{"formula": "amorphous Ge9As37Se21S33 (at.%)", "xc": "ML-r²SCAN+D3", "remark": "a learned potential made the glass", "predicted band gap Eg excluding band-tail states [eV]": 1.90}
{"formula": "tetragonal YAg2Hg2(AsO4)3", "sg": "No. 142", "case": "temperature: 300", "xc": "ML-r2SCAN", "isotropic average of the lattice thermal conductivity tensor at room temperature without isotopic disorder (phonon Boltzmann equation, r2SCAN meta-GGA) [W/mK]": 1.15}